Within ML-HSE06, TaNiSe5 in Cmcm is found to have an estimated band gap of 0.00 eV.
Th₅AsSe₄ in Immm was studied in ML-HSE06, where its estimated band gap equals 0.00 eV.